# Surrogate-model predictions

Formula & Method & Remark & Ideal work of separation (W_sep) [J/m2] \\
\hline
P6₃/mmc Ti₂GaN(10-10)/Pnma NaMgF₃(010) junction, coincidence cell 2 & ML-r2SCAN+rVV10 & this method failed a lab check & 0.56 \\
P42/mnm MgSb2O6(100) on P-4m2 AlInP2(112) [zincblende (110)], fit 4 & ML-r2SCAN+rVV10 & this method failed a lab check & 1.82 \\
Im-3m Ta(100) on Fm-3m AgCl(100) & ML-r2SCAN+rVV10 & this method failed a lab check & 2.41 \\
I4₁/amd HfSiO₄(101)/Pbca HfO₂(010) junction & ML-r2SCAN+rVV10 & this method failed a lab check & 2.06 \\
Fm-3m ScS(100)/P-3m1 Ge₂Sb₂Te₅(0001) junction & ML-r2SCAN+rVV10 & this method failed a lab check & 0.61 \\
F-43m AlAs(111)A/Pbcn CaNb₂O₆(100) junction, coincidence cell 2 & ML-r2SCAN+rVV10 & this method failed a lab check & 1.47 \\
Fd-3m La2Zr2O7(110) on Fm-3m Au(110) & ML-r2SCAN+rVV10 & this method failed a lab check & 0.84 \\
P6₃/mmc Ta₃AlC₂(0001)/I4/mmm Sr₂TiO₄(001) junction, coincidence cell 2 & ML-r2SCAN+rVV10 & this method failed a lab check & 1.51 \\
Pm-3m ScPd₃(111)/R-3 MgPdF₆(21-3-2) junction & ML-r2SCAN+rVV10 & this method failed a lab check & 3.37 \\
P63/mcm Zr5Ge3(0001) on Immm RbO(011) & ML-r2SCAN+rVV10 & this method failed a lab check & 1.73 \\
P-3m1 Ho₂O₂Se(0001)/Pnma LaLuO₃(111) junction & ML-r2SCAN+rVV10 & this method failed a lab check & 1.65 \\
P-3m1 HfS2(0001) on I-42d CuGaSe2(110) & ML-r2SCAN+rVV10 & this method failed a lab check & 0.23 \\
P4/mmm FePt(001) on P-42m AgIn5Se8(001) & ML-r2SCAN+rVV10 & this method failed a lab check & 1.95 \\
Fm-3m TiN(100)/Fm-3m HfO₂(111) junction & ML-r2SCAN+rVV10 & this method failed a lab check & 1.28 \\
P6/mmm TaB₂(10-12)/Fm-3m ZrN(100) junction, coincidence cell 2 & ML-r2SCAN+rVV10 & this method failed a lab check & 3.24 \\
P6₃/mmc Mo₂GaC(0001)/F-43m BeS(110) junction, coincidence cell 3 & ML-r2SCAN+rVV10 & this method failed a lab check & 2.06 \\
Pnma PbBi₂S₄(100)/C2/c Nb₂O₅(001) junction & ML-r2SCAN+rVV10 & this method failed a lab check & 0.44 \\
Fm-3m ThSe(100)/P-4m2 Ga₂AsP(112) [zincblende (110)] junction & ML-r2SCAN+rVV10 & this method failed a lab check & 1.32 \\
P6₃/mmc MnBi(10-11)/Pmmn Cu₃Sn(001) junction & ML-r2SCAN+rVV10 & this method failed a lab check & 1.68 \\
Pm-3m CoAl(110)/F-43m BP(110) junction & ML-r2SCAN+rVV10 & this method failed a lab check & 2.95 \\
Fm-3m Pd(111)/Fd-3m C(110) junction & ML-r2SCAN+rVV10 & this method failed a lab check & 4.52 \\
I4/mmm WSi2(001) on F-43m ZnTe(100), fit 2 & ML-r2SCAN+rVV10 & this method failed a lab check & 1.17 \\
I4/mcm W₂B(101)/C2/m NbAs₂(10-1) junction & ML-r2SCAN+rVV10 & this method failed a lab check & 2.94 \\
Fm-3m TaC(100)/Fm-3m KCl(100) junction & ML-r2SCAN+rVV10 & this method failed a lab check & 0.40 \\
Pnma GdScO₃(110)/P6₃mc GaN(10-10) junction & ML-r2SCAN+rVV10 & this method failed a lab check & 2.01 \\
Fm-3m Al(111) on Fm-3m LiCl(100) & ML-r2SCAN+rVV10 & this method failed a lab check & 0.25 \\
P-42₁m BaS₃(100)/I4/mmm Ba₂ZrO₄(001) junction & ML-r2SCAN+rVV10 & this method failed a lab check & 0.37 \\
R-3m CsICl₂(01-12)/P-3m1 HfS₂(0001) junction & ML-r2SCAN+rVV10 & this method failed a lab check & 0.18 \\
P6₄22 TaSi₂(0001)/P6₃mc GaN(11-20) junction, coincidence cell 2 & ML-r2SCAN+rVV10 & this method failed a lab check & 2.53 \\
P63/mmc Ti2AlC(0001) on P4/nmm ZrSiSe(001) & ML-r2SCAN+rVV10 & this method failed a lab check & 2.77 \\
I4₁/amd YSi₂(001)/Pm-3m ScF₃(110) junction & ML-r2SCAN+rVV10 & this method failed a lab check & 0.58 \\
Fm-3m Ar(100)/F-43m ZnS(100) junction & ML-r2SCAN+rVV10 & this method failed a lab check & 0.14 \\